Machine-learning estimates, not calculations

3C-SiC, diffusion of C-site Bi via C vacancies, 2- charge state / ML-DFT (r2SCAN) / migration barrier 4.67 eV
Ge, As-Li pair (As_Ge–Li_i) / ML-hybrid DFT (HSE06) (remark: shallow levels aren't counted) / (2+/0) transition level below the conduction band 0.19 eV
o-HfO2 (Pca2_1, no. 29), Si-Li pair (Si_O–Li_i) / ML-estimated hybrid DFT (HSE06) (remark: shallow levels aren't counted) / (7+/5+) transition level below the conduction band 4.05 eV
cubic Y2O3 (Ia-3, no. 206), P-Sn pair (P_O–Sn_Y) / ML-predicted hybrid DFT (HSE06) (remark: shallow levels aren't counted) / (6+/4+) transition level above the valence band 1.34 eV
wurtzite AlN (P63mc), Y on Al's site next to interstitial Co / estimated hybrid DFT (HSE06) / complex binding energy ((Y_Al–Co_i)^{•} from Y_Al^{×} + Co_i^{•}, energy released on pairing) 0.26 eV
Si, F-Mn pair (F_i–Mn_i) / surrogate hybrid DFT (HSE06) / complex binding energy ((F_i–Mn_i)^{••} from F_i^{•} + Mn_i^{•}, energy released on pairing) 0.39 eV
bixbyite In2O3 (Ia-3), S on O's site next to Sc on In's site / surrogate hybrid DFT (HSE06) / complex binding energy (neutral pair from neutral constituents, energy released on pairing) -0.05 eV
alpha-quartz GeO2 (P3_121, no. 152), Ti-H pair (Ti_Ge–H_i) / ML-hybrid DFT (HSE06) / complex binding energy ((Ti_Ge–H_i)^{•} from Ti_Ge^{×} + H_i^{•}, energy released on pairing) 0.15 eV
fluorite-type CaF2, diffusion of F-site Cl via F vacancies, 1+ charge state / ML-predicted DFT (r2SCAN) / migration barrier 1.63 eV
rhombohedral perovskite LaAlO3, Ti-Al pair (Ti_La–Al_i) / estimated hybrid DFT (HSE06) / complex binding energy ((Ti_La–Al_i)^{•} from Ti_La^{×} + Al_i^{•}, energy released on pairing) 2.25 eV
alpha-Al2O3 (R-3c, no. 167), Cl-Co pair (Cl_O–Co_i) / ML-hybrid DFT (HSE06) (remark: shallow levels aren't counted) / (1−/2−) double acceptor level below the conduction band 0.16 eV
zinc telluride (ZnTe), vanadium hopping between interstitial positions, neutral charge state / ML-DFT (r2SCAN) / migration barrier 1.04 eV
HfZrO4 (Pc), Ca on Hf's site next to Sc on Hf's site, an ordered alloy / ML-hybrid DFT (HSE06) / complex binding energy (Fermi energy at the conduction band edge, energy released on pairing) -0.28 eV
h-BN (P6_3/mmc, no. 194), Ge-O pair (Ge_B–O_N) / ML-hybrid DFT (HSE06) (remark: shallow levels aren't counted) / (0/2−) transition level above the valence band 5.4 eV
gallium arsenide (GaAs), I-In pair (I_As–In_Ga) / ML-predicted hybrid DFT (HSE06) / complex binding energy ((I_As–In_Ga)^{••} from I_As^{••} + In_Ga^{×}, energy released on pairing) 0.03 eV
zinc-blende ZnS, Ta hopping between interstitial positions, 2+ charge state / ML-DFT (r2SCAN) / migration barrier 1.01 eV
monoclinic ZrO2, P-Sc pair (P_Zr–Sc_Zr) / ML-hybrid DFT (HSE06) / complex binding energy (neutral pair from neutral constituents, energy released on pairing) 4.15 eV
β-Ga2O3 (C2/m), Mo on Ga's site next to interstitial O / ML-predicted hybrid DFT (HSE06) (remark: shallow levels aren't counted) / (0/1−) acceptor level above the valence band 3.08 eV
CdTe (F-43m), Se migration by the vacancy mechanism, zinc-blende, on Te's site, paired with a vacancy of Te, charge +1 / ML-hybrid DFT (HSE06) / migration barrier 1.73 eV
ceria (CeO2) (Fm-3m), interstitial Cl next to interstitial F / ML-estimated hybrid DFT (HSE06) / complex binding energy (neutral pair from neutral constituents, energy released on pairing) 2.24 eV
fluorite-type NiSi2, diffusion of Si-site Zn via Si vacancies / ML-predicted DFT (r2SCAN) / migration barrier 1.8 eV
zinc-blende SiGe (F-43m), interstitial Be next to interstitial Mn, an ordered alloy / ML-estimated hybrid DFT (HSE06) / complex binding energy ((Be_i–Mn_i)^{••} from Be_i^{×} + Mn_i^{••}, energy released on pairing) 0.72 eV
rutile TiO2 (P42/mnm), Mo on Ti's site next to Zr on Ti's site / estimated hybrid DFT (HSE06) / complex binding energy (Fermi level at the host's own trapped hole's level, energy released on pairing) 0.01 eV
Si3N4 (P63/m), vanadium migration by the interstitial mechanism, β-phase, charge 0 / ML-hybrid DFT (HSE06) / migration barrier 0.76 eV
alpha-BeO, Re-Zn pair (Re_Be–Zn_Be) / estimated hybrid DFT (HSE06) / complex binding energy ((Re_Be–Zn_Be)^{•} from Re_Be^{•} + Zn_Be^{×}, energy released on pairing) 0.22 eV
zinc oxide (ZnO), Ba-Be pair (Ba_Zn–Be_Zn) / ML-predicted hybrid DFT (HSE06) (remark: shallow levels aren't counted) / (1+/0) donor level below the conduction band 2.21 eV
magnesium oxide (MgO), Ni-Cl pair (Ni_Mg–Cl_i) / ML-predicted hybrid DFT (HSE06) (remark: shallow levels aren't counted) / (0/1−) acceptor level above the valence band 4.31 eV
alpha-quartz SiO2 (P3_221, no. 154), P-Na pair (P_Si–Na_i) / ML-estimated hybrid DFT (HSE06) / complex binding energy (neutral pair from neutral constituents, energy released on pairing) 3.72 eV
gallium nitride (GaN), Mn-Y pair (Mn_Ga–Y_Ga) / ML-predicted hybrid DFT (HSE06) (remark: shallow levels aren't counted) / (0/1−) acceptor level above the valence band 1.76 eV
gallium phosphide (GaP), Co hopping between interstitial positions, 1+ charge state / estimated DFT (r2SCAN) / migration barrier 0.65 eV
indium phosphide (InP), C hopping between interstitial positions, 2- charge state / estimated DFT (r2SCAN) / migration barrier 1.25 eV
aluminum arsenide (AlAs), Au hopping between interstitial positions, 1- charge state / surrogate DFT (r2SCAN) / migration barrier 0.87 eV